Crystal & Space group & Functional & n(589 nm) \\
\hline
AgSbI$_4$ & C2/m, monoclinic & ML-r2SCAN+rVV10 shifted to the HSE06 gap & 3.3 \\